glassy Se-Ga-Ge (33 at.% Ga and 9 at.% Ge, balance Se) by ML-r2SCAN+rVV10 (remark: a learned potential made the glass) -> Young's modulus of elasticity 35.4 GPa
CrPd5Bi (P4/mmm) by ML-r²SCAN -> elastic shear modulus 45.6 GPa
ThO2(111) with a Sr(001) overlayer by ML-r2SCAN+rVV10 (remark: this method failed a lab check) -> interfacial work of separation 0.56 J/m²
MoB2(10−14) with a W(110) overlayer by ML-r2SCAN+rVV10 (remark: this method failed a lab check) -> interfacial work of separation 4.76 J/m²
Pm-3m PrCd(100) deposited on Pnnm RuP2(101) by ML-r2SCAN+rVV10 (remark: this method failed a lab check) -> interfacial work of separation 3.24 J/m²
Al1 Ge3 Pt2 (P4/mmm) by ML-r²SCAN -> estimated E_g 0.00 eV
Hf2 S6 Ti1 (C2/m), In substituting for Hf (In_Hf), defect formation energy minimized over growth conditions by ML-r2SCAN+rVV10 with HSE06 band edges (remark: further charges may be stable) -> midgap formation energy 0.80 eV
PrAlPt (I41md), (112) surface by ML-r2SCAN+rVV10 -> γ_surf 1.33 J/m²